Output of a DFT surrogate for materials that may not exist (not first-principles results)

crystal & space group & method & electron band mass [mₑ] \\
\hline
La2MgRuO6 & Imm2 & ML-DFT-r2SCAN & 3.7 \\
FrAuNpTe$_3$ & #63 & ML-r2SCAN+rVV10 & 3.6 \\
Mg$_8$Cd$_8$O$_{15}$Se & #1 & ML-DFT-r2SCAN & 0.272 \\
M-fergusonite erbium niobate & - & ML-HSE06 with spin-orbit coupling where it matters, over all directions & 1.73 \\
PaVO$_4$F & #8 & ML-DFT-r2SCAN & 4.8 \\
NaTl$_2$Br$_3$ & #71 & ML-r2SCAN+rVV10 & 0.44 \\
HgHfS$_2$ & #156 & ML-r2SCAN+rVV10 & 0.40 \\
BaSn$_2$Br$_6$ & #166 & ML-r2SCAN+rVV10 & 0.50 \\
IrH3C7O3 & P-1 & ML-r2SCAN+rVV10 & 3.8 \\
Ba$_3$Ga$_2$O$_6$ & #139 & ML-DFT-r2SCAN & 0.40 \\
SrTmFe4O7 & P21 & ML-r2SCAN+U & 21.4 \\
CuHfSnO$_5$ & #14 & ML-r2SCAN+rVV10 & 8.3 \\
Sr6Ca2As2Te5 & R-3m & ML-r2SCAN+rVV10 & 0.43 \\
Ca6YFeRh2O12 & C2/c & ML-DFT-r2SCAN & 23.2 \\
LaGa$_3$F$_{12}$ & #167 & ML-DFT-r2SCAN & 0.98 \\
CsAs$_2$F$_7$ & #14 & ML-r2SCAN+rVV10 & 2.67 \\
Mg$_2$TlAlS$_4$ & #121 & ML-r2SCAN, without spin-orbit coupling, over all directions & 0.58 \\
GaNb$_3$N$_6$ & #146 & ML-DFT-r2SCAN & 0.86 \\
Ba$_4$Ti$_3$O$_{10}$ & #42 & ML-DFT-r2SCAN & 1.54 \\
Sc$_3$Tl$_3$PtO$_8$ & #166 & ML-DFT-r2SCAN & 0.53 \\
Ba$_2$SrPt$_2$Se$_7$ & #4 & ML-DFT-r2SCAN & 0.63 \\
BiSbBr$_6$ & #5 & ML-r2SCAN+rVV10 & 0.83 \\
SrNiIrO$_6$ & #163 & ML-r2SCAN+U & 6.3 \\
MgNiP2S6 & P21 & ML-r2SCAN+rVV10 & 12.2 \\
Sr$_2$InGaHgS$_6$ & #4 & ML-DFT-r2SCAN & 0.35 \\
Ca$_3$CuSb$_3$Au$_2$S$_9$ & #146 & ML-r2SCAN+rVV10 & 0.64 \\
Rb$_2$Sr$_2$AsSb & #99 & ML-r2SCAN+rVV10 & 0.248 \\
Li$_2$PbSb$_2$O$_7$ & #139 & ML-DFT-r2SCAN & 0.40 \\
RbSc(TeO3)2 & Cmcm & ML-DFT-r2SCAN & 1.48 \\
NaLi$_2$Y$_6$Ta$_2$AsO$_{18}$ & #2 & ML-DFT-r2SCAN & 2.60 \\
Sr$_3$GaN$_3$ & #176 & ML-r2SCAN+rVV10 & 0.241 \\
AgGeTaO$_5$ & #15 & ML-DFT-r2SCAN & 0.55 \\